Approximate values: calculated results with some random noise added.

For reference, the approximate r²SCAN three-dimensional migration energy for diffusion of interstitial Zr in zinc-blende boron arsenide (q = 0) is about 2.21 eV.
Estimated migration energy (E$_{m}$) parallel to [0 0 1] for migration of the Sc$_\text{Ge}$–V$_\text{Ge}$ pair in rutile germania (q = -5) (remark: The guest and the vacancy have formal charges of one sign, so they may repel, and be kept together only by the definition) (approximate r²SCAN): 2.60 eV.
For the dopant–vacancy binding energy (positive for a bound pair) for Sn migration by the vacancy mechanism in Al (Fm-3m, fcc, on Al's site, paired with a vacancy of Al), the approximate r²SCAN value is about 0.27 eV.
The table lists the approximate HSE06 with spin–orbit coupling valence band offset of In$_{0.0625}$Ga$_{0.9375}$As with respect to In$_{0.6875}$Al$_{0.3125}$P for the In$_{0.0625}$Ga$_{0.9375}$As/In$_{0.6875}$Al$_{0.3125}$P interface, strained to GaAs (001) as about 0.47 eV.
For the Ge$_\text{Si}$-H$_\text{i}$ complex in α-quartz silica, the complex binding energy for neutral pair from neutral constituents (positive = bound) expected from approximate HSE is 0.68 eV.
In this work, the valence band offset of GaAs$_{0.25}$P$_{0.75}$ with respect to AlAs$_{0.125}$P$_{0.875}$ for the GaAs$_{0.25}$P$_{0.75}$/AlAs$_{0.125}$P$_{0.875}$ interface, strained to AlAs$_{0.0625}$P$_{0.9375}$ (001) at the approximate HSE06 with spin–orbit coupling level is 0.6 eV.
The value we adopt for the approximate HSE change in the band discontinuities ΔE$_{v}$ and ΔE$_{c}$ (In$_{0.25}$Ga$_{0.75}$N minus GaN) of Cl as an interstitial at the interface of In0.25Ga0.75N on GaN(0001) (2.85×10¹⁴ per cm²) is 1.0 eV.
For Au in Pt at 500 K, the most negative segregation energy expected from approximate r²SCAN is -0.80 eV.
The conduction band offset of ZnSe$_{0.9375}$Te$_{0.0625}$ with respect to Zn$_{0.375}$Mg$_{0.625}$S$_{0.8125}$Te$_{0.1875}$ obtained with approximate HSE06 with spin–orbit coupling for Zn0.375Mg0.625S0.8125Te0.1875/ZnSe0.9375Te0.0625 on GaAs(001) is -0.32 eV.
If you need the interfacial segregation energy relative to bulk Si$_{0.5}$Ge$_{0.5}$ for Si$_{0.5}$Ge$_{0.5}$ on Ge(001) with a substitutional Se impurity (Ge or Si site) at the interface (1.55×10¹⁴ cm⁻²) (remark: the alloy is an ordered stand-in), approximate r²SCAN gives about 0.06 eV.
Result for the Al$_\text{Si}$-Au$_\text{Si}$ complex in diamond cubic silicon (Fd-3m, #227), approximate HSE level, complex binding energy for neutral pair from neutral constituents (positive = bound): about 1.70 eV.
For a system consisting of the Mo Σ3(112) CSL boundary with C solute in interstitial void no. 2 (3-fold simulation cell), the approximate r²SCAN (VASP, on a learned potential's structure, cutoff ev: 450, mesh ang: 32, semicore: True) GB segregation energy E$_{seg}$ per defect is about -1.34 eV.
Here the complex binding energy for Mg$_\text{Zr}$′′ + Ta$_\text{Zr}^{•}$ ⇌ (Mg$_\text{Zr}$-Ta$_\text{Zr}$)′ (positive = bound) for the Mg$_\text{Zr}$-Ta$_\text{Zr}$ complex in monoclinic zirconium dioxide (P2$_{1}$/c, #14) is given by approximate HSE as 0.41 eV.
